{"formula": "CsTmCdSe3", "sg": "I41md", "xc": "ML-r2SCAN+rVV10", "r2SCAN-BTE orientationally averaged lattice thermal conductivity at room temperature in the isotopically pure limit [W/m-K]": 1.04}
{"formula": "monoclinic Ag2Ga2Te3S", "sg": "C2", "case": "evaluated at temperature T = 300 K", "xc": "ML-r2SCAN meta-GGA", "lattice thermal conductivity κ_pure of isotopically pure material [W/m-K]": 0.89}
{"formula": "Ba3Ga4O9", "sg": "P-1", "xc": "ML-r2SCAN meta-GGA", "r2SCAN-BTE orientationally averaged lattice thermal conductivity at room temperature in the isotopically pure limit [W/m-K]": 1.79}
{"formula": "triclinic Ga4IrO8", "sg": "P-1", "xc": "ML-r2SCAN meta-GGA", "r2SCAN-BTE orientationally averaged lattice thermal conductivity at room temperature in the isotopically pure limit [W/m-K]": 12.1}
{"formula": "Na5SnAs2P", "sg": "P21/c", "case": "temperature: 300", "xc": "ML-r2SCAN+rVV10", "r2SCAN-BTE orientationally averaged lattice thermal conductivity at room temperature in the isotopically pure limit [W/m-K]": 0.71}
{"formula": "monoclinic Ca7Sn16TcO32", "sg": "Cm", "case": "evaluated at temperature T = 300 K", "xc": "ML-r2SCAN meta-GGA", "lattice thermal conductivity κ_pure of isotopically pure material [W/m-K]": 3.19}
{"formula": "monoclinic Ca3Ga2As4", "sg": "C2/c", "xc": "ML-r2SCAN meta-GGA", "r2SCAN-BTE orientationally averaged lattice thermal conductivity at room temperature in the isotopically pure limit [W/m-K]": 1.63}
{"formula": "senarmontite (Sb2O3)", "case": "evaluated at temperature T = 300 K", "xc": "ML-r2SCAN meta-GGA", "lattice thermal conductivity κ_pure of isotopically pure material [W/m-K]": 1.49}
{"formula": "monoclinic Na5MoO5", "sg": "C2/m", "case": "evaluated at temperature T = 300 K", "xc": "ML-r2SCAN+U", "lattice thermal conductivity κ_pure of isotopically pure material [W/m-K]": 3.7}
{"formula": "orthorhombic SiSnS4", "sg": "Cmm2", "xc": "ML-r2SCAN+rVV10", "r2SCAN-BTE orientationally averaged lattice thermal conductivity at room temperature in the isotopically pure limit [W/m-K]": 6.0}
{"formula": "tetragonal SiB24C", "sg": "P-4n2", "case": "evaluated at temperature T = 300 K", "xc": "ML-r2SCAN meta-GGA", "lattice thermal conductivity κ_pure of isotopically pure material [W/m-K]": 51}
{"formula": "triclinic Ra2SiGe3Te3O7", "sg": "P1", "case": "temperature: 300", "xc": "ML-r2SCAN+rVV10", "r2SCAN-BTE orientationally averaged lattice thermal conductivity at room temperature in the isotopically pure limit [W/m-K]": 0.89}
{"formula": "orthorhombic Na3AuS2", "sg": "Ibam", "case": "evaluated at temperature T = 300 K", "xc": "ML-r2SCAN meta-GGA", "lattice thermal conductivity κ_pure of isotopically pure material [W/m-K]": 1.94}
{"formula": "monoclinic Lu(OH)2F", "sg": "P21/m", "case": "evaluated at temperature T = 300 K", "xc": "ML-r2SCAN+rVV10", "lattice thermal conductivity κ_pure of isotopically pure material [W/m-K]": 6.4}
{"formula": "monoclinic Ga3ZrO6", "sg": "P21/c", "case": "evaluated at temperature T = 300 K", "xc": "ML-r2SCAN meta-GGA", "lattice thermal conductivity κ_pure of isotopically pure material [W/m-K]": 2.62}
{"formula": "triclinic SrCuO2(O2)", "sg": "P-1", "case": "evaluated at temperature T = 300 K", "xc": "ML-r2SCAN meta-GGA", "lattice thermal conductivity κ_pure of isotopically pure material [W/m-K]": 3.9}